Surrogate-model predictions

At the ML-estimated HSE06 hybrid DFT level, B on Hf's site next to F on O's site in monoclinic HfO2 (space group P21/c) (remark: shallow levels aren't counted) shows an E(0/+1) - E_VBM of 0.71 eV.